Rough figures, taken from calculations and perturbed at random.

Density functional theory with approximate HSE06 with spin–orbit coupling puts the conduction band offset ΔEc (positive if lower in the first layer) for the junction between Al₀.₃₇₅Ga₀.₆₂₅P₀.₄₃₇₅Sb₀.₅₆₂₅ and In₀.₈₁₂₅Al₀.₀₆₂₅Ga₀.₁₂₅As₀.₃₇₅P₀.₆₂₅, pseudomorphic on InP(001) at -0.8 eV.
The approximate HSE06 with spin–orbit coupling result for the conduction band offset ΔEc (positive if lower in the first layer) of Si0.5625Ge0.4375/Si0.65625Ge0.28125Sn0.0625 on Si(001) is -0.16 eV.
The conduction band offset ΔEc (positive if lower in the first layer) that approximate HSE06 with spin–orbit coupling assigns to the junction between HgₓCd₁₋ₓS (x = 0.1875) and HgₓZn₁₋ₓSe (x = 0.5), pseudomorphic on InP(001) is 0.0 eV.
Next is the junction between InP and Cd₀.₈₇₅Mg₀.₁₂₅S₀.₈₁₂₅Se₀.₁₈₇₅, pseudomorphic on InP(110) (remark: this method failed a lab check: barrier for electrons), where approximate HSE06 with spin–orbit coupling puts the conduction band offset ΔEc (positive if lower in the first layer) at 0.06 eV.
The value we adopt for the approximate HSE06 with spin–orbit coupling conduction band offset ΔEc (positive if lower in the first layer) of the junction between GaAs and Si₁₋ₓGeₓ (x = 0.875), pseudomorphic on Ge(110) (remark: this method failed a lab check: barrier for electrons) is -0.20 eV.
The short answer is that the approximate HSE06 with spin–orbit coupling conduction band offset ΔEc (positive if lower in the first layer) for AlAs0.6875P0.3125/AlAs0.5625P0.4375 on Al0.9375Ga0.0625P(110) is about -0.25 eV.
Note that the approximate HSE06 with spin–orbit coupling conduction band offset ΔEc (positive if lower in the first layer) for the junction between Si₀.₄₃₇₅Ge₀.₄₃₇₅Sn₀.₁₂₅ and Ge, pseudomorphic on Ge(001) is about 0.13 eV.
System: the junction between CdS and Hg₀.₃₇₅Mg₀.₆₂₅S₀.₉₃₇₅Te₀.₀₆₂₅, pseudomorphic on CdS(001); functional: approximate HSE06 with spin–orbit coupling; conduction band offset ΔEc (positive if lower in the first layer): 0.22 eV.
The entry for Zn0.875Cd0.125Se/MgS0.875Se0.125 on GaAs(001) records the approximate HSE06 with spin–orbit coupling conduction band offset ΔEc (positive if lower in the first layer) as about 0.61 eV.
In the case of the junction between LaₓY₁₋ₓScO₃ (x = 0.5) and KₓAg₁₋ₓSbO₃ (x = 0.5), pseudomorphic on La₀.₅Y₀.₅ScO₃(001) (remark: this method failed a lab check: barrier for electrons), the conduction band offset ΔEc (positive if lower in the first layer) from approximate dielectric-dependent hybrid with spin–orbit coupling is about -4.5 eV.
Result for the junction between CdₓMg₁₋ₓS (x = 0.125) and ZnₓCd₁₋ₓSe (x = 0.875), pseudomorphic on GaAs(001), approximate HSE06 with spin–orbit coupling level, conduction band offset ΔEc (positive if lower in the first layer): -0.45 eV.
When In0.4375Al0.5625P0.1875Sb0.8125/InAs on InAs(001) is treated with approximate HSE06 with spin–orbit coupling, the conduction band offset ΔEc (positive if lower in the first layer) is about -1.52 eV.
Entry for the junction between ZnₓCd₁₋ₓTe (x = 0.0625) and MgTe, pseudomorphic on MgTe(001): approximate HSE06 with spin–orbit coupling conduction band offset ΔEc (positive if lower in the first layer) = 0.8 eV.
Using approximate HSE06 with spin–orbit coupling, we find that the conduction band offset ΔEc (positive if lower in the first layer) for the junction between AlAs₁₋ₓPₓ (x = 0.3125) and InₓAl₁₋ₓP (x = 0.625), pseudomorphic on GaP₀.₈₁₂₅Sb₀.₁₈₇₅(001) is 0.29 eV.
The approximate HSE06 with spin–orbit coupling number for the conduction band offset ΔEc (positive if lower in the first layer) of the junction between Si₁₋ₓGeₓ (x = 0.59375) and Si₁₋ₓGeₓ (x = 0.71875), pseudomorphic on Si₀.₂₅Ge₀.₇₅(001) is about 0.07 eV.
Evaluating the conduction band offset ΔEc (positive if lower in the first layer) for the junction between SrZrₓSn₁₋ₓO₃ (x = 0.75) and BiScO₃, pseudomorphic on BiScO₃(001) (remark: this method failed a lab check: barrier for electrons) with approximate dielectric-dependent hybrid with spin–orbit coupling gives about -1.6 eV.
The entry for the junction between AlₓGa₁₋ₓAs (x = 0.8125) and GaAs₁₋ₓPₓ (x = 0.625), pseudomorphic on GaAs(001) records the approximate HSE06 with spin–orbit coupling conduction band offset ΔEc (positive if lower in the first layer) as 0.1 eV.
We consider the junction between InAs₁₋ₓPₓ (x = 0.6875) and InₓGa₁₋ₓAs (x = 0.375), pseudomorphic on InAs₀.₃₁₂₅P₀.₆₈₇₅(001), for which the approximate HSE06 with spin–orbit coupling conduction band offset ΔEc (positive if lower in the first layer) is -0.03 eV.
